compound & space group & case & method & remark & result \\
\hline
Mo5SnB2 (101) & I4/mcm & - & ML-RPBE & - & adsorption energy of O by RPBE -1.39 eV \\
C10H9ClN2O4 & P21 & - & ML-r²SCAN+rVV10 & - & estimated band gap 2.55 eV \\
amorphous Bi82Se10Ge8 & - & - & ML-r²SCAN with HSE06's shift & a learned potential made the glass; this method failed a lab check & estimated Tauc gap 0.70 eV \\
kieserite (MgSO4·H2O) & - & Li_{Mg} & ML-r²SCAN with HSE06 band edges & further charges may be stable & transition level above valence band (0/-1) 1.98 eV \\
Sr2AuIn3 & Cm & (001) surface & ML-r²SCAN+rVV10 & - & work function 3.13 eV \\
PdNiAgZn & Pmmm & - & ML-r²SCAN & - & estimated band gap 0.00 eV \\
ScAl3C3 (10-10)/hexagonal GaN (10-10), lattice match 2 & - & - & ML-r²SCAN+rVV10 with HSE06 band edges & - & valence offset (film less substrate) 2.14 eV \\
HfTi4Sn3O16 & P-1 & - & ML-r²SCAN & - & static dielectric constant 33.2 \\
Ni7Ge & P-6m2 & - & ML-r²SCAN & - & estimated band gap 0.00 eV \\
Sc2RuGa8 & P4/mmm & - & ML-r²SCAN & - & bulk modulus 97 GPa \\
La6Ru5 (112) & Pnnm & - & ML-r²SCAN & - & work function 2.67 eV \\
InNbBr3 & R-3 & - & ML-r²SCAN+rVV10 & - & shear modulus 8.2 GPa \\
CsNa3Fe4As8O28 & C2 & - & ML-r²SCAN & - & electronic permittivity 3.37 \\
Cr7N & P-1 & - & ML-PBEsol + spin-orbit coupling & - & resistivity at 300 K 101 μΩ cm \\
Ti8C4N3 & C2/m & - & ML-r²SCAN & - & bulk modulus 244 GPa \\
InxGa1−xSb (x = 0.125)–InxAl1−xSb (x = 0.1875) heterointerface, coherently strained to (001)-oriented InP0.4375Sb0.5625 & - & - & ML-HSE06 + spin-orbit coupling & this method failed a lab check & electron barrier from the first layer into the second 0.77 eV \\